Crystal & Space group & Case & Functional & Remark & Result \\
\hline
monoclinic Th₈Fe₃IrSe₄ & Cm & neutral Ir vacancy, under iridium-rich conditions & ML-r2SCAN+rVV10 & - & energy of formation 2.79 eV \\
orthorhombic Mo₂Fe₃B₂ & Cmmm & - & ML-r²SCAN & - & plasma frequency 4.00 eV \\
hexagonal HfAl₇Cu₁₀Ge & P6₃mc & - & ML-r²SCAN & - & estimated band gap 0.00 eV \\
Al (111) bonded to LiCl (001) (rock salt structure) & - & - & ML-r2SCAN+rVV10 with HSE06 band edges & - & Schottky barrier to the conduction band 3.80 eV \\
triclinic Zn₃CdTe₂SeS & P1̄ & - & ML-HSE06 & - & estimated band gap 2.01 eV \\
rhombohedral Y₁₂O₁₅N₂ & R32 & - & ML-r2SCAN, quasi-harmonic to first order & - & direction-averaged linear expansion coefficient α_L(300 K) computed with the r2SCAN functional 7.1 ppm/°C \\
non-crystalline 45.9Na2O-36.1SiO2-18P2O5 (mol%) & - & - & ML-r2SCAN+rVV10 & a learned potential made the glass & energy of formation -2.53 eV atom⁻¹ \\
Si₀.₅₂Al₀.₃Ba₀.₁₈O₁.₆₇ glass & - & - & ML-r2SCAN with HSE06's shift & a learned potential made the glass; this method failed a lab check & estimated Tauc-plot optical bandgap 6.40 eV \\
orthorhombic ScTaP & Pnma & neutral P vacancy, under phosphorus-rich conditions & ML-r²SCAN & - & energy of formation 4.78 eV \\
Al4GeSb2Se & I-42m & - & ML-r2SCAN, averaged at 300 K, over all directions & - & direction-averaged hole mass 0.45 m₀ \\
junction between InP and HgZnS (Hg content 25%), coherently strained to (001)-oriented ZnTe & - & - & ML-HSE06 with spin–orbit coupling & this method failed a lab check & conduction band lineup (second layer measured from the first layer) -0.08 eV \\
triclinic NiCr₂O₆ & P1̄ & - & ML-r2SCAN+U & - & bulk modulus 61 GPa \\
LiScNiSn & F-43m & - & ML-r²SCAN & - & hole effective mass m_p* 0.40 m₀ \\
tetragonal MgFe₃Rh₄ & P4/mmm & - & ML-r²SCAN & - & plasma frequency 4.60 eV \\
SrPt3Be2 & P6/mmm & (30-31) surface & ML-r2SCAN+rVV10 & - & γ_surf 1.81 J/m^2 \\
amorphous As34Ge10Te56 & - & - & ML-r2SCAN+D3 & a learned potential made the glass & ΔE_f 0.10 eV atom⁻¹ \\
hexagonal HfTa₃N₆ & P6̄m2 & - & ML-r²SCAN & - & formation energy -1.24 eV atom⁻¹ \\
Li2ZnSeS & P3m1 & (11-20) surface & ML-r²SCAN & - & ionization energy 5.43 eV \\
Sb₃Hf/a-HfO₂ & - & - & ML-r²SCAN & a learned potential made the glass & work of separation with slabs frozen at the interface geometry 1.06 J/m^2 \\
monoclinic Si₃Sn₇Pt₇Au & Cm & - & ML-r²SCAN & - & plasma frequency 4.02 eV \\
S₀.₆₅Se₀.₁₈Ga₀.₁Al₀.₀₇ glass & - & - & ML-r2SCAN+D3 & a learned potential made the glass & estimated bandgap energy with band tails omitted 1.59 eV \\
tetragonal Ba₂YPt₄Sn₃ & P4̄m2 & - & ML-r²SCAN & - & plasma frequency 3.29 eV \\
La₂SiO₅ (010)/MgSb₂O₆ (001) & - & - & ML-r2SCAN+rVV10 & this method failed a lab check & work of separation 1.58 J/m^2 \\
triclinic C₂₄H₁₄F₁₂Ba₄S₈Rh₂ & P1̄ & - & ML-r2SCAN+rVV10 & - & electron effective mass 4.5 m₀ \\